La2Ni6Sb (C2/m), (111) slab
functional: ML-r2SCAN meta-GGA
surface energy per unit area: 1.27 J m⁻²

MgF2(101) covered by Pd(001)
functional: ML-r²SCAN+rVV10
remark: this method failed a lab check
work of separation W_sep: 0.63 J m⁻²

Ba2Sr3O5 (C2/m), Ba–Sr antisite pair, charge: 0
functional: ML-r2SCAN meta-GGA
total energy change on exchanging the positions of two nearby atoms: -0.04 eV

Mo2C(110) covered by Bi(0001)
functional: ML-r²SCAN+rVV10
remark: this method failed a lab check
work of separation W_sep: 1.99 J m⁻²

Zr-Al-Ti metallic glass (30 at.% Al and 27 at.% Ti, balance Zr)
functional: ML-r2SCAN meta-GGA
remark: a learned potential made the glass
material density: 5.12 g cm⁻³

Al5PS7 (I-42m), vacant aluminum site (Va_Al)
functional: ML-r²SCAN with HSE06 band edges
remark: further charges may be stable
trap level Et − Ev (0/−): 0.79 eV

C11H16BrN (P21/m), at 300 K
functional: ML-r²SCAN+rVV10
isotopically pure lattice thermal conductivity: 1.16 W/(m K)

Ni8SbAs2 (C2/m)
functional: ML-r²SCAN+rVV10
estimated electronic band gap: 0.00 eV

MoNi3As3 (Cm)
functional: ML-r²SCAN+rVV10
bulk modulus K: 156 GPa

CaY2Rh9 (R-3m)
functional: ML-r2SCAN meta-GGA
intraband plasma frequency: 3.67 eV

MgZnIn2Cu2Te6 (C222_1)
functional: ML-HSE06 hybrid DFT
estimated electronic band gap: 1.45 eV

SrO-terminated SrTiO3(001) covered by TiAl(101)
functional: ML-r²SCAN+rVV10
remark: this method failed a lab check
work of separation W_sep: 1.17 J m⁻²

Cu2HgSnS2Se2 (P4mm), neutral vacant selenium site (Va_Se), Se-rich
functional: ML-r²SCAN+rVV10
E_f: 1.45 eV

amorphous As61Al39 oxide
functional: ML-HSE06 hybrid DFT
remark: a learned potential made the glass
estimated bandgap with tail states: 4.73 eV

Ca2N–WSi2N4 monolayer interface
functional: ML-r²SCAN+rVV10
rigid work of separation: 0.77 J m⁻²

SrPtS2 (Cmcm)
functional: ML-HSE06 hybrid DFT
estimated electronic band gap: 1.09 eV

a-BGaON (29.9 at.% B, 11.6 at.% Ga, 50.9 at.% O and 7.6 at.% N)
functional: ML-r2SCAN meta-GGA
remark: a learned potential made the glass
static relative permittivity εr: 5.75

amorphous Sb34Ge10Se36Sr20
functional: ML-r²SCAN+rVV10
remark: a learned potential made the glass
per-atom formation energy: -0.60 eV per atom

PrHfW14 (Cmmm)
functional: ML-r2SCAN meta-GGA
formation enthalpy: 0.11 eV per atom

BeSnAs2 (I-42d), Al on Be's site
functional: ML-HSE06 hybrid DFT
remark: further charges may be stable
trap level Et − Ev (+/0): 1.31 eV

RuWN2 (P4/mmm)
functional: ML-r²SCAN, quasi-harmonic to first order
r²SCAN orientation-averaged coefficient of linear thermal expansion at 300 K: 6.4 ×10⁻⁶ K⁻¹

C14H13NO (Pc)
functional: ML-HSE06 hybrid DFT
ion-clamped dielectric constant: 2.92

Ba2YO4 (I4/mmm), (101) slab
functional: ML-RPBE
DFT (RPBE) adsorption energy for H*: -2.03 eV

ScPt/InP(100) contact
functional: ML-r²SCAN with HSE06 band edges
remark: this method failed a lab check
n-type Schottky barrier height: 0.16 eV

Li2Ca4SbPO2 (P4/mmm), (100) slab
functional: ML-r²SCAN+rVV10
ionisation energy: 2.19 eV

La2Zr14GaCu7 (I4/mmm)
functional: ML-r²SCAN+rVV10
formation enthalpy: -0.13 eV per atom

MgScAlHfO6 (R3)
functional: ML-HSE06 hybrid DFT
ion-clamped dielectric constant: 3.65

Ba6Ga2Bi8Te15S3 (P-1)
functional: ML-r2SCAN meta-GGA
remark: without LO-TO splitting
highest-frequency Γ mode without LO–TO splitting: 274 cm⁻¹

CsLiTe (P4/nmm), (001) slab
functional: an ML model of the study of adsorption in HSE06+D4 (starting from r²SCAN+rVV10's structures)
ΔE_H* (HSE06+D4): 1.63 eV

amorphous silicon tungsten phosphorus sodium oxide (W/(Si+W+P+Na) = 0.19, P/(Si+W+P+Na) = 0.11, Na/(Si+W+P+Na) = 0.05)
functional: ML-r²SCAN+rVV10
remark: a learned potential made the glass
elastic modulus (E): 49.9 GPa

LaLuO3(100) grown on BiO2(111)
functional: ML-r²SCAN+rVV10 with HSE06 band edges
valence-band edge of LaLuO3 above that of BiO2: 0.41 eV

K2Ag3Au3S3O3 (P2/m)
functional: ML-r2SCAN meta-GGA
modulus of rigidity (G): 13.1 GPa